Surrogate-model predictions for materials that may not exist.

Compound & Symmetry & Method & Remark & Result \\
\hline
TaS2(0001) [P6_3/mmc]/ThS2(001) [Pnma] interface, lattice match 2 & - & ML-r²SCAN+rVV10 with HSE06 band edges & this method failed a lab check & Schottky barrier Φp -0.01 eV \\
BaTe2O4(PO4)2 & P2_1/c & ML-r²SCAN + spin-orbit coupling & - & valence-band spin splitting Δv 0.00 meV \\